{"compound": "ZrVSe4", "space_group": "P4/mmm", "method": "ML-r²SCAN", "bulk modulus [GPa]": 39.3}
{"compound": "Cd2HfO4", "space_group": "P4_122, tetragonal", "method": "ML-r²SCAN", "bulk modulus [GPa]": 143}
{"compound": "Ba4Hf3Ti3O16", "space_group": "C2, monoclinic", "method": "ML-r²SCAN", "bulk modulus [GPa]": 156}
{"compound": "ThOsGe3", "space_group": "I4mm, tetragonal", "method": "ML-r²SCAN", "bulk modulus [GPa]": 132}